A fitted model's guesses for possibly hypothetical materials.

NaNb2AgHg2O8 (Pm, #6)
functional: ML-r2SCAN
net magnetic moment μ: 0.000 μB/atom

Ca2(NO4)I (I-4, #82)
functional: ML-r2SCAN
average phonon wavenumber: 404 cm^-1